# Machine-learning estimates for known or invented materials (not first-principles results)

When NbTi4Ru5 (P4/mmm) is calculated with ML-r2SCAN, the reflectance (450 nm) is 61 %. We ran ML-r2SCAN on orthorhombic Y$_4$NiAg$_5$Au$_3$ (Pmm2) and found that its reflectance (450 nm) is 50 %. When tetragonal Ge$_4$Al$_3$Au (P4mm) is calculated with ML-r2SCAN, the reflectance (450 nm) is 55 %. When tetragonal NaBa$_2$Ge$_2$ (P4/mbm) is calculated with ML-r2SCAN, the reflectance (450 nm) is 39 %.